Calculated results with some random noise added

* alpha-Al2O3, vacancy-fluorine pair (V_{O}–F_{O}): approximate DFT-HSE06 binding energy (positive if they attract) (F_O(+1) + v_O(0) → F_O–v_O(+1)) -0.03 eV
* monoclinic HfO2 in P21/c, S on O's site next to interstitial Li: approximate DFT-HSE06 (remark: a level of S_O–Li_i may be missing) transition level above valence band (+3/+1) 1.53 eV
* α-GaN, sulfur-calcium pair (S_{N}–Ca_{Ga}): approximate DFT-HSE06 binding energy (positive if they attract) (between neutral defects) 2.98 eV